Calculated results with some random noise added

At the approximate HSE06 level, N on O's site next to a vacancy of O in alpha-quartz SiO2 in P3221 (remark: N_O–v_O(0) has rearranged away from the named sites) shows a binding energy of the complex (Fermi level in the middle of the gap, energy cost of separating the pair) of 1.09 eV.
At the approximate HSE06 level, a C–C defect pair (C_Si–C_Si) in 4H-SiC shows a binding energy of the complex ((C_Si-C_Si) (q = 0) from C_Si (q = 0) + C_Si (q = 0), energy cost of separating the pair) of 0.23 eV.
At the approximate HSE06 level, a Hf–Sc defect pair (Hf_Al–Sc_Al) in AlN shows a binding energy of the complex ((Hf_Al-Sc_Al) (q = -1) from Hf_Al (q = -1) + Sc_Al (q = 0), energy cost of separating the pair) of 1.05 eV.
According to approximate HSE06, a Mg–Ta defect pair (Mg_Hf–Ta_Hf) in orthorhombic HfO₂ in #29 (remark: the host may rearrange around Mg_Hf–Ta_Hf(+1); the host may rearrange around Mg_Hf(0)) has a binding energy of the complex ((Mg_Hf-Ta_Hf) (q = +1) from Mg_Hf (q = 0) + Ta_Hf (q = +1), energy cost of separating the pair) of 0.53 eV.
According to approximate HSE06, an Ag–vacancy defect pair (Ag_Cd–V_Te) in CdTe has a binding energy of the complex ((Ag_Cd-V_Te) (q = -1) from Ag_Cd (q = -1) + V_Te (q = 0), energy cost of separating the pair) of 0.8 eV.
At the approximate HSE06 level, an In–Sn defect pair (In_Ge–Sn_Ge) in Ge shows a binding energy of the complex (Fermi level at the valence band maximum, energy cost of separating the pair) of 0.07 eV.
At the approximate HSE06 level, a Ga–Ti defect pair (Ga_Al–Ti_Al) in alpha-Al₂O₃ in #167 shows a binding energy of the complex ((Ga_Al-Ti_Al) (q = 0) from Ga_Al (q = 0) + Ti_Al (q = 0), energy cost of separating the pair) of 0.4 eV.
At the approximate HSE06 level, an As–As defect pair (As_Ge–As_Ge) in rutile GeO₂ in #136 shows a binding energy of the complex ((As_Ge-As_Ge) (q = 0) from As_Ge (q = -1) + As_Ge (q = +1), energy cost of separating the pair) of 0.51 eV.